Ge2TeSeO10 [Cc] | ML-r²SCAN | largest harvesting figure: 0.67 GPa